ML-HSE06+SOC gives GaAs0.4375Sb0.5625/In0.625Al0.125Ga0.25As on In0.9375Ga0.0625P(110) (remark: this method failed a lab check) a conduction-band offset (second layer minus the first layer) of -0.44 eV.

ML-r2SCAN with HSE06 band edges predicts that a lanthanum vacancy in Sr2LaTaO6 in No. 14 (under the most favorable growth conditions for the defect) (remark: further charges may be stable) has a defect formation energy at mid-gap of 0.35 eV.

ML-r2SCAN meta-GGA gives Sr3Mn/a-ZrO2, interfacial oxygen 4.5 nm⁻² (remark: a learned potential made the glass) an unrelaxed W_ad of 3.25 J/m2.

ML-r2SCAN meta-GGA predicts that the (001) surface of LaVO4 in I41/a (from the bulk band edges) has an ionisation energy of 7.28 eV.

ML-r2SCAN+rVV10 gives double-layer Ta2AgSe4 (remark: this method failed a lab check) an interlayer separation energy of 0.400 J/m2.

ML-r2SCAN+rVV10 predicts that RbSe4S5 in No. 2 has a predicted E_gap of 1.14 eV.

ML-r2SCAN+D3 gives amorphous Te0.67Ge0.21Ga0.12 (remark: a learned potential made the glass) an E_form of -0.04 eV atom⁻¹.

ML-r2SCAN meta-GGA predicts that BaZnLaSbO6 in No. 2 (remark: without LO-TO splitting) has an ω_max(Γ) of 692 cm-1.